At the ML-r²SCAN level, Bi2OTe2 (P4/nmm) shows a bulk modulus of 41.7 GPa.

At the ML-r2SCAN+rVV10 level, RbNaPaTl2Cl8 (P-1) shows a bulk modulus of 17.2 GPa.

At the ML-r²SCAN level, Zr8P3O3N (R-3m) shows a bulk modulus of 169 GPa.

According to ML-r2SCAN+rVV10, BeS (P-3m1) has a bulk modulus of 56 GPa.

According to ML-r²SCAN, Ge2Te (P-1) has a bulk modulus of 24.3 GPa.

At the ML-r2SCAN+rVV10 level, Co3Cr4(PO4)6 (P-1) shows a bulk modulus of 147 GPa.

At the ML-r2SCAN+U level, NiWSiO6 (P21) shows a bulk modulus of 176 GPa.

At the ML-r²SCAN level, CaZnO2 (Pna21) shows a bulk modulus of 101 GPa.

According to ML-r²SCAN, Zr3BeCdS8 (P222) has a bulk modulus of 60 GPa.

At the ML-r²SCAN level, ZrGa4Ge2Mo2 (I4/mmm) shows a bulk modulus of 143 GPa.

According to ML-r²SCAN, Fe5Co6Ir6Rh (Cmcm) has a bulk modulus of 240 GPa.

At the ML-r²SCAN level, Cr2Ga4Sb (P-4m2) shows a bulk modulus of 73 GPa.